{"compound": "MgS", "space_group": "R3m", "system": "C(S)", "method": "ML-r2SCAN with HSE06 band edges", "remark": "further charges may be stable", "(0/-) CTL above the VBM [eV]": 2.5}
{"compound": "MgZn2O3", "space_group": "Cc", "method": "ML-HSE06", "formation energy [eV/atom]": -1.9}
{"compound": "O10H4P2S2", "space_group": "P-1", "method": "ML-HSE06", "estimated bandgap energy [eV]": 6.8}
{"compound": "Cs8K8Pb15AuCl48", "space_group": "R3", "system": "(2-1-13) surface, from the bulk band edges", "method": "ML-r2SCAN+rVV10", "ionisation energy [eV]": 5.9}